Machine-learning estimates, not calculations

Task: estimate the ML-estimated r2SCAN+rVV10 result for bcc Cs(110) on cubic CoGa(110).
Answer: work per unit area to separate the interface into two free surfaces 0.96 J/m^2

Q: What does ML-estimated r2SCAN+rVV10 give for P-6m2 MoC(11-20) on P-62m Pd2Ge(11-21)?
A: The work per unit area to separate the interface into two free surfaces is 3.25 J/m^2.